This document contains no calculations or measurements, only machine-learned estimates of what each named method would give. Some random noise has been added.

Our ML-r²SCAN estimate of the work of adhesion (energy per area to part the interface into relaxed surfaces, leaving the impurity where the energy is lower) for molybdenum(110) deposited over chlorine at 0.56 monolayer coverage on lithium fluoride (001) (remark: not checked against measurements) is 0.0 J/m².
System: Cr_Be–V_Be in wurtzite beryllium oxide (P63mc); functional: ML-HSE06; binding energy of the complex (positive means attraction) for neutral defects: 7.7 eV.
Going by ML-r²SCAN, the segregation energy (final minus initial energy as the dopant leaves the semiconductor interior for the best interface site) for an extra hydrogen atom between lattice sites located at the silicon(111)/ScPd3 boundary (remark: an idealized interface) should be -0.85 eV.
Here the interfacial segregation energy for an extra lithium atom between lattice sites at an interface site in the zirconium/silicon(111) stack (remark: an idealized interface) is given by ML-r²SCAN as about -0.38 eV.
The short answer is that the ML-r²SCAN minimum segregation energy (interface minus semiconductor interior, at the most favourable site) for the magnesium-on-Si substitution placed at the cobalt monosilicide-on-silicon(111) interface (remark: an idealized interface) is about -3.27 eV.
ML-r²SCAN+rVV10 predicts the relaxed work of separation for yttrium fluoride (001) covered first with carbon at an areal density of 9.2 nm^-2 and then with ruthenium aluminide (110) (remark: this method failed a lab check: a work of adhesion's change between two substrates) to be about 0.73 J/m².
The entry for a substitutional P impurity at the Ge site complexed with a substitutional W impurity at the Ge site in zincblende Si0.5Ge0.5 (an ordered alloy) records the ML-HSE06 binding energy of the complex (neutral pair from neutral constituents, positive means attraction) as about 1.56 eV.
The ML-HSE06 E_bind (neutral pair from neutral constituents, > 0 is attractive) for a vacancy–Ca defect pair (V_Sr–Ca_Ti) in antiferrodistortive strontium titanate is about -0.99 eV.
With the ML-HSE06 functional, the capture energy (drop in energy on adding one neutral interstitial to the neutral cluster) for an interstitial tungsten atom held at the N3V cluster in diamond cubic silicon (Fd-3m) works out to about -0.1 eV.
For reference, the ML-HSE06 binding energy (neutral pair relative to its separate neutral parts, positive if bound) for the first-neighbour pair formed by substitutional bismuth on the W site and a single chlorine atom replacing S in 1L tungsten disulfide is about 2.40 eV.
Entry for a vacancy on the La sublattice complexed with a Zn atom occupying an Al lattice site in rhombohedral LaAlO3: ML-HSE06 pair binding energy for neutral pair from neutral constituents (> 0 is attractive) = -1.0 eV.
The predicted E_bind (energy released on pairing) for neutral defects for the complex formed by substitutional Pd on the Ge site and substitutional Ga on the Ge site in zinc-blende Si0.5Ge0.5 (#216, ordered alloy structure), using ML-HSE06, is about 0.0 eV.
ML-HSE06 pair binding energy for neutral pair from neutral constituents (positive means attraction) for Zn<sub>Si</sub>-Ca<sub>Si</sub> in Si-I: about 1.9 eV.
Next is the Ag_i-Zn_i complex in Si (silicon), where ML-HSE06 puts the binding energy (neutral pair from neutral constituents, isolated defects minus complex) at 0.5 eV.
In ML-r²SCAN, the separation energy per unit area (after relaxation, impurity kept on the side that minimizes the energy) associated with gallium(010)/polar orthorhombic hafnia-structured zirconia(110) with fluorine impurities at 1.2e15 cm⁻² between film and substrate (remark: not checked against measurements) is about 1.7 J/m².
